Estimates, from a fitted model

# ML-estimated lattice constant a [ångströms]; ML-estimated Youngs modulus [GPa]
Ba3Se5Ti (space group I4/mcm): 9.3 53
EuFe2As1.92P0.08 (space group I4/mmm): 3.94 87
AgAs12ClP4S12 (space group P31c): 11.8 22.2
CdFeClO2 (space group I4/mmm): 4.35 69
BaIr0.25Pb0.75F6 (space group R-3): 9.0 43.8
MgPRu (space group P-62m): 6.7 183
Co2GaH2 (space group P6/mmm): 3.65 193
Ta0.57W0.43 (space group Im-3m): 3.36 233